ML-r2SCAN with HSE06 band edges gives NbAl3 on Cd2SeTe(001) (remark: this method failed a lab check) an n-type SBH of -0.12 eV.
ML-r²SCAN gives ZnPtO2 (P42/mmc) a static dielectric constant ε0 of 10.4.
ML-r2SCAN, quasi-harmonic to first order gives Fe2MoO6 (Pmn21, No. 31) a r²SCAN orientation-averaged coefficient of linear thermal expansion at 300 K of 7.9 ppm/°C.
ML-r2SCAN+rVV10 with HSE06 band edges predicts that V(110)/Bi2Se3 monolayer (remark: this method failed a lab check) has an n-type SBH of -0.40 eV.
ML-r²SCAN predicts that a (30-31)-oriented Mn3CoGe2 surface (P-6m2, No. 187) has a WF of 4.29 eV.
ML-HSE06+SOC gives MgZrTe3 (Pc, No. 7) an effective mass of holes of 0.35 mₑ.
ML-r²SCAN predicts that YOF (P-6m2) has a r2SCAN-calculated ε_inf of 3.29.
ML-r²SCAN gives ZnCuSi2P4 (I-4, No. 82) a ΔEf of -0.26 eV atom⁻¹.